Q: What does ML-r2SCAN give for glassy titanium hafnium lutetium oxide (Ti₀.₇₁Hf₀.₁₇Lu₀.₁₂O₁.₉₄) (remark: a learned potential made the glass)?
A: The static dielectric constant is 25.9.

Q: What does ML-r2SCAN give for glassy silicon zirconium bismuth oxide (Si₀.₇₅Zr₀.₁₇Bi₀.₀₈O₁.₉₆) (remark: a learned potential made the glass)?
A: The static dielectric constant is 6.06.

Task: estimate the ML-r2SCAN result for amorphous Ta32Sb14Te31Se23 (remark: a learned potential made the glass).
Answer: static dielectric constant 21.4

Task: estimate the ML-r2SCAN result for amorphous B47Si42Zn11 oxide (remark: a learned potential made the glass).
Answer: static dielectric constant 4.25

Q: What does ML-r2SCAN give for glassy yttrium magnesium hafnium zirconium oxide (Y₀.₆₁Mg₀.₂Hf₀.₁₅Zr₀.₀₄O₁.₄₉₅) (remark: a learned potential made the glass)?
A: The static dielectric constant is 18.1.

Task: estimate the ML-r2SCAN result for glassy Hf-doped TeO₂ (15 cation % Hf) (remark: a learned potential made the glass).
Answer: static dielectric constant 20.3

Task: estimate the ML-r2SCAN result for glassy zirconium titanium lithium oxide (Zr₀.₆₈Ti₀.₁₈Li₀.₁₄O₁.₇₉) (remark: a learned potential made the glass).
Answer: static dielectric constant 23.3

Q: What does ML-r2SCAN give for glassy ZnZrON (31.1 at.% Zn, 14.6 at.% Zr, 42.4 at.% O and 12 at.% N) (remark: a learned potential made the glass)?
A: The static dielectric constant is 18.6.